Machine-learning estimates, not calculations

According to ML-estimated HSE06, C on Mo's site next to Zr on Mo's site in 2H-MoS2 in P63/mmc has a pairing energy for C_Mo⁰ + Zr_Mo⁻² + h⁺ -> (C_Mo–Zr_Mo)⁻¹ (positive means attraction) of 0.79 eV.

According to estimated HSE06, a Be–N defect pair (Be_Al–N_i) in α-aluminum(III) oxide has a pairing energy for neutral pair from neutral constituents (positive means attraction) of 2.98 eV.

At the surrogate HSE06 level, a Nb–Na defect pair (Nb_Ga–Na_i) in cubic gallium monoarsenide shows a pairing energy for Nb_Ga⁺² + Na_i⁺¹ -> (Nb_Ga–Na_i)⁺³ (positive means attraction) of -0.53 eV.

At the ML-estimated HSE06 level, a Cl–Se defect pair (ClO–SeO) in baddeleyite (zirconium(IV) oxide) shows a pairing energy for Cl_O⁺¹ + Se_O⁰ -> (Cl_O–Se_O)⁺¹ (positive means attraction) of 0.35 eV.